Estimates for ideal, clean interfaces

estimated r2SCAN+rVV10 run on face-centered cubic palladium(100)/orthorhombic iron diselenide (101) interface (remark: this method failed a lab check: work of separation) finished: work of separation = 2.26 J/m²
estimated r2SCAN+rVV10 run on orthorhombic Nb2B3(010)/monoclinic molybdenum ditelluride (001) interface finished: work of separation = 1.83 J/m²
estimated r2SCAN+rVV10 run on zinc fluoride (100) with a silver(111) overlayer (remark: this method has passed no lab check, and failed one on pairs that react) finished: work of separation = 0.46 J/m²
estimated r2SCAN+rVV10 run on tetragonal tantalum dioxide (100)/trigonal SrGeTeO6(0001) interface (remark: this method failed a lab check: work of separation) finished: work of separation = 0.56 J/m²
estimated r2SCAN+rVV10 run on Pd(001) on SrF2(111) (fluorite structure) (remark: this method failed a lab check: a work of adhesion's change between two substrates) finished: work of separation = 0.62 J/m²
estimated r2SCAN+rVV10 run on hexagonal cadmium sulfide (10-10)/rhombohedral RbDyS2(0001) interface finished: work of separation = 0.33 J/m²
estimated r2SCAN+rVV10 run on Sr-terminated SrVO3(001) with a gold(001) overlayer (remark: this method has passed no lab check, and failed one on pairs that react) finished: work of separation = 1.26 J/m²
estimated r2SCAN+rVV10 run on cubic barium fluoride (110)/tetragonal rubidium azide (001) interface finished: work of separation = 0.48 J/m²
estimated r2SCAN+rVV10 run on P4/mbm Hf3Ge2(100) on Cmcm InBr(010) (remark: this method failed a lab check: work of separation) finished: work of separation = 1.54 J/m²
estimated r2SCAN+rVV10 run on P63mc Ru7B3(0001) on Im-3m K(111) finished: work of separation = 1.58 J/m²
estimated r2SCAN+rVV10 run on Pm-3m PdCu3(100) on C2221 Y3TaO7(010) (remark: this method failed a lab check: work of separation) finished: work of separation = 1.04 J/m²
estimated r2SCAN+rVV10 run on CoAl(110) on LaAlO3(10−14) (rhombohedral perovskite structure) (remark: this method failed a lab check: a work of adhesion's change between two substrates) finished: work of separation = 1.36 J/m²
estimated r2SCAN+rVV10 run on Fm-3m CaS(100) on I-42d CdSiAs2(110) finished: work of separation = 0.53 J/m²
estimated r2SCAN+rVV10 run on hexagonal close-packed lutetium(10-10)/monoclinic zirconium tritelluride (001) interface finished: work of separation = 2.2 J/m²
estimated r2SCAN+rVV10 run on graphite-type carbon(0001) with a Pt3Sn(111) overlayer (remark: this method failed its lab check) finished: work of separation = 0.44 J/m²
estimated r2SCAN+rVV10 run on trigonal Ti6O(0001)/cubic germanium telluride (111) interface (remark: this method failed a lab check: work of separation) finished: work of separation = 2.77 J/m²
estimated r2SCAN+rVV10 run on R-3c ScBO3(10-11) on R-3 ZnSnF6(01-12) finished: work of separation = 0.73 J/m²
estimated r2SCAN+rVV10 run on tetragonal Bi2OS2(001)/double perovskite tricalcium tungstate (001) interface finished: work of separation = 1.05 J/m²
estimated r2SCAN+rVV10 run on orthorhombic silicon diselenide (100)/cubic gallium antimonide (100) interface finished: work of separation = 0.21 J/m²
estimated r2SCAN+rVV10 run on I-4 Ti3Ge(110) on R-3m MoB2(10-11) finished: work of separation = 4.14 J/m²
estimated r2SCAN+rVV10 run on hexagonal SrAg5(0001)/cubic V3Sn(100) interface finished: work of separation = 2.18 J/m²
estimated r2SCAN+rVV10 run on orthorhombic palladium monogermanide (111)/orthorhombic germanium monosulfide (100) interface (remark: this method failed a lab check: work of separation) finished: work of separation = 0.99 J/m²
estimated r2SCAN+rVV10 run on body-centered cubic tantalum(111)/rhombohedral Ti5Al2C3(0001) interface finished: work of separation = 3.89 J/m²
estimated r2SCAN+rVV10 run on tetragonal barium titanate (100)/tetragonal CZTSe(100) interface finished: work of separation = 0.51 J/m²
estimated r2SCAN+rVV10 run on Cu3Au-type NbIr3(110)/cubic potassium bromide (100) interface (remark: this method failed a lab check: work of separation) finished: work of separation = 0.71 J/m²
estimated r2SCAN+rVV10 run on Fe2P-type palladium silicide (0001)/monoclinic Pt3Si(11-1) interface finished: work of separation = 3.2 J/m²
estimated r2SCAN+rVV10 run on F-43m NiMnSb(110) on Cmcm BaCu4S3(021) (remark: this method failed a lab check: work of separation) finished: work of separation = 1.43 J/m²
estimated r2SCAN+rVV10 run on cubic BaMoO3(100)/cubic gallium arsenide (100) interface (remark: this method failed a lab check: work of separation) finished: work of separation = 1.63 J/m²
estimated r2SCAN+rVV10 run on trigonal IrGe4(0001)/orthorhombic dimolybdenum carbide (101) interface finished: work of separation = 3.61 J/m²
estimated r2SCAN+rVV10 run on hexagonal zirconium(10-10)/γ-Ni(111) interface finished: work of separation = 4.25 J/m²
estimated r2SCAN+rVV10 run on F-43m ZnTe(111)A on R-3m Cs2O(0001) finished: work of separation = 0.29 J/m²
estimated r2SCAN+rVV10 run on body-centered tetragonal protactinium(101)/C49 hafnium digermanide (001) interface finished: work of separation = 3.28 J/m²